All results below come from a machine-learned surrogate that estimates what the named method would give; none is a calculation or measurement. Some random noise has been added.

Note on Rh2Sn on Si(111) with substitutional Se on the Si site at the interface (remark: an idealized interface): segregation energy (minimum dopant energy over interface sites minus its energy within the semiconductor) with surrogate r2SCAN is -1.51 eV.
Density functional theory with surrogate HSE06 puts the binding energy (drop in energy from two distant neutral defects to one neutral pair) for an empty Ga lattice site adjacent to Ta occupying one In site in In0.5Ga0.5As, with In and Ga in alternate (001) planes (the real alloy is mostly random) at 1.1 eV.
If surrogate r2SCAN is used for the LaSn3 (relaxed from COD 5910073)/Si(110) interface with B at an interstitial site (remark: an idealized interface), the resulting interface segregation energy is about -4.1 eV.
Estimated neutral-pair binding energy for the nearest-neighbour configuration of the Mn adatom and one P atom in place of a host S atom in monolayer WS2 (surrogate HSE06): about 2.77 eV.
In this work, the neutral complex binding energy for the 1NN complex of vanadium occupying one Si site with a single F atom replacing Si in silicon at the surrogate HSE06 level is 2.30 eV.
The surrogate HSE06 prediction for the defect-pair binding energy (all species neutral, positive for attraction) of the nearest-neighbour configuration of Bi on the Si sublattice and a single Ru interstitial in SiGe, ordered as zinc blende (the real alloy is random) is 0.11 eV.
